These calculated values have been blurred a little, so none is exact

1. baddeleyite (ZrO2), F_i defect and the Y-on-Zr substitution on neighbouring sites: approximate HSE06 (remark: Y_Zr–F_i(0) can rearrange into a lower defect; the host may rearrange around Y_Zr–F_i(0); Y_Zr–F_i can rearrange into a lower defect) 0/-2 ionization level above the VBM 2.24 eV
2. silicon, Au at a site normally held by Si as a nearest neighbour of an extra Na atom between lattice sites: approximate HSE06 binding energy when E_F lies at the conduction band's bottom 1.08 eV
3. InGaZnO4 (space group P2/m), Mg on Zn's site next to a vacancy of O, an ordered alloy: approximate HSE06 binding energy with pair and constituents neutral -0.95 eV
4. rutile SnO2, In-on-Sn substitution paired with a single Zn atom replacing Sn at nearest-neighbour distance: approximate HSE06 binding energy (attraction positive) for In_Sn(-1) + Zn_Sn(-1) → In_Sn–Zn_Sn(-2) 0.09 eV
5. beta-Ga2O3 (space group C2/m), Be_Ga-Li_Ga complex: approximate HSE06 binding energy of the -1 complex 0.25 eV
6. GaN (space group P63mc), interstitial Ni diffusion, wurtzite, charge +2, unpaired electrons: 2: approximate r2SCAN migration barrier (within the (0 0 1) plane) 1.52 eV
7. wurtzite AlN (space group P63mc), Sc on the Al sublattice directly beside one S atom in place of a host N atom: approximate HSE06 energy gain upon S_N(+1) + Sc_Al(0) → S_N–Sc_Al(+1) 0.16 eV
8. CuAu-type InGaAs2, Te occupying one As site next to one C atom in place of a host As atom, an ordered alloy: approximate HSE06 binding energy at E_F = mid-gap 0.57 eV
9. wurtzite ZnO, substitutional Ag on the Zn sublattice next to substitutional Si on the Zn sublattice: approximate HSE06 binding energy (positive if they attract) (between neutral defects) 2.47 eV
10. BN (space group F-43m), vacant nitrogen site beside oxygen substituting for nitrogen: approximate HSE06 (remark: O_N–v_N can rearrange into a lower defect; at or just beyond a band edge in HSE06) +3/+2 level, VBM-referenced 0.19 eV
11. α-Al2O3, C on O's site next to Zr on Al's site: approximate HSE06 (remark: C_O–Zr_Al(+4) may not be converged; the host may rearrange around C_O–Zr_Al(+4)) complex binding energy, C_O(+3) + Zr_Al(+1) → C_O–Zr_Al(+4) -1.57 eV
12. SiGe, ordered as zinc blende (the real alloy is random), nearest-neighbour configuration of the As_Si substitutional defect and a vacancy on the Ge sublattice: approximate HSE06 (remark: As_Si–v_Ge(-2) can rearrange into a lower defect; v_Ge(-3) can rearrange into a lower defect) energy lowering upon pairing, As_Si(+1) + v_Ge(-3) → As_Si–v_Ge(-2) 1.74 eV